ML-r2SCAN gives SrCuSi in P-6m2 a magnetic moment per atom of 0.001 μ_B/atom.